Output of a DFT surrogate for materials that may not exist.

We ran ML-r²SCAN on V/Mn site exchange in MnV4O5 (#12) (charge: 0) and found that its E_f (close antisite pair) is 0.62 eV.
When Cu/Ge site exchange in CuGe3 (#65) (charge: 0) is calculated with ML-r²SCAN, the E_f (close antisite pair) is 0.65 eV.
When Ti and O on each other's sites in Hf8OTi2 (C2/m) (charge: 0) is calculated with ML-r²SCAN, the E_f (close antisite pair) is 3.04 eV.
We ran ML-r²SCAN on Mn and Ru on each other's sites in Mn4CoGe2Ru (R3m) (charge: 0) and found that its E_f (close antisite pair) is -0.12 eV.